Surrogate-model predictions

LaCuOSe(100) on top of BaZrO3(110) by ML-r2SCAN+rVV10 => work of interfacial separation 0.97 J m⁻²
NaCl(100) on top of BaMgF4(010) by ML-r2SCAN+rVV10 => work of interfacial separation 0.56 J m⁻²
CaMg2Bi2(0001) on top of hexagonal CdS(0001)B by ML-r2SCAN+rVV10 => work of interfacial separation 1.07 J m⁻²
P63/mmc Ta3AlC2(0001) on Pm-3m Ti3InN(111) by ML-r2SCAN+rVV10 => work of interfacial separation 5.42 J m⁻²
PbTi3O7(100) on top of Ca2Nb2O7(110) by ML-r2SCAN+rVV10 => work of interfacial separation 1.05 J m⁻²
ScVO4(101) on top of YPtSb(110) by ML-r2SCAN+rVV10 => work of interfacial separation 1.37 J m⁻²
Mo(111) on top of Nb3Sn(111) by ML-r2SCAN+rVV10 => work of interfacial separation 5.34 J m⁻²
MoSi2(001) on top of HfO2(010) [Pbca] by ML-r2SCAN+rVV10 (remark: this method failed a lab check: work of separation) => work of interfacial separation 1.92 J m⁻²
Cmcm ZrSi2(001) on Pm-3m HoMg(110) by ML-r2SCAN+rVV10 => work of interfacial separation 2.5 J m⁻²
Fm-3m Co2MnSi(110) on F-43m SiGe(110) by ML-r2SCAN+rVV10 (remark: this method failed a lab check: work of separation) => work of interfacial separation 3.29 J m⁻²
Ir(100) on top of Si(110) by ML-r2SCAN+rVV10 (remark: this method failed a lab check: work of separation) => work of interfacial separation 5.87 J m⁻²
PrB6(111) on top of Li(100) by ML-r2SCAN+rVV10 => work of interfacial separation 1.56 J m⁻²
trigonal Si3N4(10-10) on top of MoO3(100) by ML-r2SCAN+rVV10 => work of interfacial separation 1.32 J m⁻²
Sr2Ru3O10(10-1) on top of Ba2HfS4(001) by ML-r2SCAN+rVV10 (remark: this method failed a lab check: work of separation) => work of interfacial separation 0.83 J m⁻²
Nb3Ge(100) on top of β-Co(110) by ML-r2SCAN+rVV10 => work of interfacial separation 3.95 J m⁻²
NiS(11-20) on top of Li2O(111) by ML-r2SCAN+rVV10 (remark: this method failed a lab check: work of separation) => work of interfacial separation 0.5 J m⁻²